Machine-learning estimates for materials that may not exist:

ML-r2SCAN+rVV10 with HSE06 band edges run on Ca3MgSb2N6 [P-1, #2], Ca monovacancy (V_Ca) (remark: further charges may be stable) finished: transition level above valence band (0/-1) = 0.64 eV